Ga4TeSe3 (space group No. 156), Te_Ga + Ga_Te antisite pair, charge: 0 / ML-r2SCAN+rVV10 / energy to exchange two nearby atoms 3.26 eV
Ni2Hf5 (space group No. 72), Ni_Hf + Hf_Ni antisite pair, charge: 0 / ML-r²SCAN / energy to exchange two nearby atoms 2.12 eV
AlSc2Ge2 (space group No. 71), Al_Sc + Sc_Al antisite pair, charge: 0 / ML-r²SCAN / energy to exchange two nearby atoms 2.02 eV
AgLaSi2 (space group No. 63), Ag_Si + Si_Ag antisite pair, charge: 0 / ML-r²SCAN / energy to exchange two nearby atoms 0.69 eV